Estimated by a model fitted to DFT

With ML-r2SCAN+rVV10, we obtain for the orthorhombic AuSn4(001)/tetragonal SnO2(110) interface (remark: this method failed a lab check: work of separation) a work of separation of 1 J/m².

Calculations on the C49 ZrSi2(010)/orthorhombic MgTe2O5(001) interface with ML-r2SCAN+rVV10 (remark: this method failed a lab check: work of separation) yield a work of separation of 2.3 J/m².